Source of all values: a machine-learned model estimating the named method's output, not calculations or measurements. Some random noise has been added.

The defect-pair binding energy obtained with surrogate HSE06 for interstitial S as a nearest neighbour of a single Ti atom replacing Mo in MoS2 (P63/mmc) (remark: all defects neutral) is about 0.53 eV.
Here the pair binding energy for zinc-blende GaP with the Ru interstitial sitting right next to a single Cl atom replacing P (remark: all defects neutral) is given by surrogate HSE06 as 0.6 eV.
Checked the surrogate HSE06 defect-pair binding energy (all species neutral, positive for attraction) for Co occupying one Hf site as a nearest neighbour of the Bi_O substitutional defect in HfO2 (Pca21) and got 4.6 eV.
The interface segregation energy (referenced to the dopant inside the semiconductor, negative if the best interface site attracts it) for the Zn/SiGe(110) interface with an extra Fe atom between lattice sites (remark: an idealized interface), according to surrogate r2SCAN, is -1.39 eV.
System: the Se-on-Si substitution at the plane of contact between amorphous Y2O3 and Si(001) (remark: an idealized interface; a learned potential made the glass); functional: surrogate r2SCAN; interfacial segregation energy: -1.12 eV.
The pairwise binding energy for one vanadium atom in an interstitial position paired with Cu occupying one Zn site at nearest-neighbour distance in ZnS (F-43m) (remark: all defects neutral), according to surrogate HSE06, is 3.7 eV.
Using surrogate HSE06, we find that the binding energy (separated minus paired, all defects neutral) for a defect pair in In0.5Ga0.5As, with In and Ga in alternate (001) planes (the real alloy is mostly random) with Pd substituting for Ga next to Te substituting for As is 0.93 eV.
Checked the surrogate HSE06 pair stabilization energy (energy saved by combining two neutral defects into a neutral complex) for interstitial vanadium as a nearest neighbour of a single Sr atom replacing Si in SiGe, ordered as zinc blende (the real alloy is random) and got 2.12 eV.
We consider Ni(111) on HfO2(001) (baddeleyite structure) with an amount of Zr equivalent to 3/4 ML where the two meet (remark: this method failed a lab check: a work of adhesion's change between two substrates), for which the surrogate r2SCAN+rVV10 impurity-modified work of separation is 2.31 J/m².
What does surrogate HSE06 give for the binding energy of the added interstitial of the Co interstitial bound to a dopant-vacancy complex of composition PV in Ge (remark: all defects neutral)? 3.9 eV.
Checked the surrogate HSE06 pair dissociation energy (energy needed to split the neutral pair into isolated neutral defects) for a pair of adjacent defects in Sc2O3 (Ia-3) comprising Zn at an interstitial site and the Al-on-Sc substitution and got 1.6 eV.
Entry for Rh(001) in contact with HfO2(-111) (baddeleyite structure) across an interface containing 9.2 atoms/nm² of F (remark: this method failed a lab check: a work of adhesion's change between two substrates): surrogate r2SCAN+rVV10 relaxed work of adhesion = 1.8 J/m².
If you need the binding energy for substitutional Bi on the O site next to the Fe_Zn substitutional defect in ZnO (remark: all defects neutral), surrogate HSE06 gives 1.9 eV.
Surrogate r2SCAN dopant segregation energy (positive if the dopant prefers the semiconductor interior to every interface site) for the Sn_Si substitutional defect at the interface between Hf5Sn3 (relaxed from COD 1523285) and SiGe(110) (remark: an idealized interface): -0.55 eV.
